hexagonal MgNb<sub>4</sub>O<sub>11</sub> (10-12) in P6<sub>3</sub>22, from the bulk band edges / ML-r2SCAN meta-GGA / ionization energy: 7.62 eV
tetragonal Ga<sub>3</sub>BAs<sub>4</sub> (102) in I-42m, from the bulk band edges / ML-r2SCAN meta-GGA / ionization energy: 5.02 eV
tetragonal C<sub>2</sub>H<sub>3</sub>N<sub>5</sub>O<sub>2</sub> (102) in P4/nbm, from the bulk band edges / ML-HSE06 hybrid DFT / ionization energy: 7.66 eV
BaAlGa3SbSe4S3 in P-1, (010) surface, from the bulk band edges / ML-HSE06 hybrid DFT / ionization energy: 5.57 eV
Ca2ScInTe5 in Cmc21, (100) surface, from the bulk band edges / ML-r²SCAN+rVV10 / ionization energy: 5.13 eV
orthorhombic InMoO<sub>4</sub> (010) in Pbcn, from the bulk band edges / ML-r²SCAN+U / ionization energy: 5.58 eV
tetragonal LiY(SeO<sub>4</sub>)<sub>2</sub> (120) in I-4, from the bulk band edges / ML-r2SCAN meta-GGA / ionization energy: 8.40 eV
tetragonal ordered CaS<sub>0.5</sub>Se<sub>0.5</sub> (001) in I-42d, from the bulk band edges / ML-r2SCAN meta-GGA / ionization energy: 5.50 eV
tetragonal Ba<sub>3</sub>Al<sub>2</sub>O<sub>6</sub> (105) in I4/mmm, from the bulk band edges / ML-r2SCAN meta-GGA / ionization energy: 3.75 eV
triclinic Y<sub>3</sub>BiO<sub>7</sub> (102) in P-1, from the bulk band edges / ML-r2SCAN meta-GGA / ionization energy: 6.58 eV
MnScGaS4 in Pnma, (100) surface, from the bulk band edges / ML-HSE06 hybrid DFT / ionization energy: 6.96 eV
Li2O3 in R-3c, (0001) surface, from the bulk band edges / ML-r2SCAN meta-GGA / ionization energy: 4.74 eV
Fe3O4 in P21/m, (10-1) surface, from the bulk band edges / ML-HSE06 hybrid DFT / ionization energy: 5.51 eV
monoclinic BaSrGeSe<sub>4</sub> (001) in P2<sub>1</sub>/m, from the bulk band edges / ML-HSE06 hybrid DFT / ionization energy: 4.13 eV
LaNbO4 in I41/a, (112) surface, from the bulk band edges / ML-r2SCAN meta-GGA / ionization energy: 7.37 eV
rhombohedral FeAcF<sub>6</sub> (11-20) in R-3, from the bulk band edges / ML-HSE06 hybrid DFT / ionization energy: 10.60 eV
KZnGaF6 in Imma, (11-22) surface, from the bulk band edges / ML-HSE06 hybrid DFT / ionization energy: 9.22 eV
monoclinic ZnCrSF<sub>5</sub> (010) in Cc, from the bulk band edges / ML-r²SCAN+U / ionization energy: 7.23 eV
trigonal Rb<sub>2</sub>PF<sub>6</sub> (0001) in P-3m1, from the bulk band edges / ML-r2SCAN meta-GGA / ionization energy: 4.62 eV
triclinic CaSb<sub>10</sub>Se<sub>10</sub>S<sub>6</sub> (100) in P-1, from the bulk band edges / ML-r2SCAN meta-GGA / ionization energy: 5.45 eV
monoclinic La<sub>2</sub>Ag<sub>3</sub>Sb<sub>3</sub>Se<sub>5</sub>S<sub>4</sub> (001) in P2<sub>1</sub>/c, from the bulk band edges / ML-HSE06 hybrid DFT / ionization energy: 5.78 eV
rubidium nickel uranium sulfide (Rb2Ni3US6) in Fmmm, no. 69, (111) surface plane, from the bulk band edges / ML-r2SCAN meta-GGA / ionization energy: 4.23 eV
orthorhombic CaLa(O<sub>2</sub>)<sub>2</sub>F (102) in Pnma, from the bulk band edges / ML-r2SCAN meta-GGA / ionization energy: 5.03 eV
Li2NiGeO4 in Pmn21, (010) surface, from the bulk band edges / ML-HSE06 hybrid DFT / ionization energy: 6.48 eV
foordite (SnNb<sub>2</sub>O<sub>6</sub>), (30-1) face, from the bulk band edges / ML-r2SCAN meta-GGA / ionization energy: 6.38 eV
monoclinic Co(SeO<sub>3</sub>)F (001) in P2<sub>1</sub>/c, from the bulk band edges / ML-HSE06 hybrid DFT / ionization energy: 7.74 eV
monoclinic BaIn<sub>2</sub>F<sub>8</sub> (001) in C2/m, from the bulk band edges / ML-r2SCAN meta-GGA / ionization energy: 9.01 eV
Rb2Co(CS3)2·4H2O in P21/c, (10-1) surface, from the bulk band edges / ML-r²SCAN+U+rVV10 / ionization energy: 5.01 eV
trigonal BaCoRuO<sub>6</sub> (0001) in P312, from the bulk band edges / ML-r²SCAN+U / ionization energy: 3.39 eV
orthorhombic Ba<sub>3</sub>Sr<sub>2</sub>Mg<sub>4</sub>S<sub>9</sub> (010) in Immm, from the bulk band edges / ML-HSE06 hybrid DFT / ionization energy: 5.45 eV
monoclinic CoGe<sub>3</sub>P<sub>3</sub> (001) in P2<sub>1</sub>, from the bulk band edges / ML-r2SCAN meta-GGA / ionization energy: 5.28 eV
monoclinic Mo<sub>2</sub>P<sub>2</sub>O<sub>7</sub> (11-1) in C2/m, from the bulk band edges / ML-r2SCAN meta-GGA / ionization energy: 6.14 eV